ML-r²SCAN gives tetragonal TiPd5Au2 (space group I4/mmm) a shear modulus of 59 GPa.